Machine-learning estimates, not calculations

monoclinic hafnium oxide in #14, complex of In at the Hf position and interstitial Ni | ML-estimated HSE06 (remark: shallow levels aren't counted) | transition level above valence band (0/-1) 3.54 eV
alpha-quartz silica in #154, complex of Mg at the Si position and interstitial Na | estimated HSE06 (remark: shallow levels aren't counted) | transition level above valence band (+2/+1) 0.28 eV
ordered Hf0.5Zr0.5O2 in #7, complex of As at the Hf position and Y at the Zr position, alloy with ordered site occupancy | ML-HSE06 (remark: shallow levels aren't counted) | transition level above valence band (0/-2) 3.6 eV
4H-silicon carbide, complex of Bi at the C position and N at the Si position | ML-estimated HSE06 (remark: shallow levels aren't counted) | transition level above valence band (0/-1) 2.93 eV
hexagonal gallium nitride, complex of F at the N position and Sn at the Ga position | ML-HSE06 (remark: shallow levels aren't counted) | transition level above valence band (+3/+1) 1.44 eV
m-zirconia, complex of Cl at the O position and interstitial C | surrogate HSE06 (remark: shallow levels aren't counted) | transition level above valence band (+1/-1) 3.34 eV
monoclinic gallium oxide, complex of Hf at the Ga position and Sb at the Ga position | estimated HSE06 (remark: shallow levels aren't counted) | transition level above valence band (+3/+1) 2.97 eV
wurtzite AlN in P63mc, Hf on Al's site next to interstitial Ni | ML-HSE06 (remark: shallow levels aren't counted) | transition level above valence band (+1/0) 4.54 eV
diamond cubic silicon in #227, complex of interstitial F and interstitial Na | estimated HSE06 (remark: shallow levels aren't counted) | transition level above valence band (+2/0) 0.32 eV
α-alumina in #167, complex of Si at the O position and interstitial Be | ML-estimated HSE06 (remark: shallow levels aren't counted) | transition level above valence band (0/-2) 7.31 eV